Estimates, from a fitted model

# ML-estimated thermal conductivity k [W/(m K)]; ML-estimated ΔH_f [eV/atom]; ML-estimated hardness H [gigapascals]
Ga2 Ni1 Te4, 2.43, -0.40, 2.2
Cs3La7S12, 0.98, -2.30, 2.3
Hf3Sb4Pd3 (I-43d), 2.37, -0.75, 5.6
Ca4 Dy3 Er1 O10, 1.62, -3.62, 7.7
O5 Sn2 Zn1 (Cmcm), 7.2, -1.88, 7.6
Cr1 K1 Te2, 1.88, -0.74, 1.8
Ga4 Ge3, 4.40, -0.03, 3.7
BaIn2GeSe6, 0.54, -0.95, 3.1
Ag1 Ga2 Li1 O4, 4.47, -1.85, 5.9
Rb2BiDyF8 (I41/a), 0.85, -3.22, 1.8
InGe0.2As0.8, 5.1, -0.22, 3.6
Ag5 Rb1 Te3, 0.193, -0.34, 0.61